Machine-learning estimates, not calculations

When a nearest-neighbor pair of Sr on the Hf site and Ag on the Hf site in HfO2 (Pca21) is calculated with ML-estimated HSE06, the binding energy (positive if they attract) (Ag_Hf(0) + Sr_Hf(0) → Ag_Hf–Sr_Hf(0)) is 1.03 eV.